ML-r²SCAN with HSE06 band edges gives triiron silicide deposited on germanium(100) (remark: this method failed a lab check) a φ$_{Bn}$ of 0.53 eV.

ML-r²SCAN with HSE06 band edges gives purple plague deposited on silicon(111) (remark: this method failed a lab check) a φ$_{Bn}$ of 0.74 eV.

ML-r²SCAN with HSE06 band edges predicts that ErGa$_{2}$ deposited on zinc oxide (0001) (remark: this method failed a lab check; 4f levels left out) has a φ$_{Bn}$ of -0.84 eV.

ML-r²SCAN with HSE06 band edges gives Ti$_{4}$P$_{3}$ deposited on 6H-SiC(000$\bar{1}$) (remark: this method failed a lab check) a φ$_{Bn}$ of 0.93 eV.

ML-r²SCAN with HSE06 band edges predicts that ZrCr$_{2}$ deposited on zinc oxide (0001) (remark: this method failed a lab check) has a φ$_{Bn}$ of -0.55 eV.

ML-r²SCAN with HSE06 band edges gives NbN on ZnTe(110) (remark: this method failed a lab check) a φ$_{Bn}$ of 1.22 eV.

ML-r²SCAN with HSE06 band edges predicts that Fe on β-Ga2O3(001) (remark: this method failed a lab check) has a φ$_{Bn}$ of 0.62 eV.

ML-r²SCAN with HSE06 band edges gives Pd$_{2}$Ga deposited on CdZnTe$_{2}$(001) (remark: this method failed a lab check) a φ$_{Bn}$ of 0.73 eV.